Values estimated by a neural network for materials that may not exist (not calculations).

orthorhombic Er2F3LiO8S2 [Pbcn] was studied in ML-DFT-r2SCAN, where its shear modulus G equals 41 GPa. Within ML-r2SCAN+U, trigonal LiMn2O16Pd5Pr [P-3] is found to have a shear modulus G of 58 GPa. rhombohedral LaP2Zr [R-3m] was studied in ML-DFT-r2SCAN, where its shear modulus G equals 65 GPa. Within ML-DFT-r2SCAN, tetragonal MnPt7Sb2 [I4/mmm] is found to have a shear modulus G of 54 GPa. Within ML-DFT-r2SCAN, Cs2BaMo6O18 [C2/c] is found to have a shear modulus G of 24 GPa. TlCu3Mn3Ga(P2O7)4 [P1] was studied in ML-r2SCAN+U, where its shear modulus G equals 39 GPa. Within ML-DFT-r2SCAN, orthorhombic Lu8Si9Sr [Cmcm] is found to have a shear modulus G of 65 GPa. Within ML-r2SCAN+rVV10, tetragonal In2MgN4Sn [I-4] is found to have a shear modulus G of 60 GPa.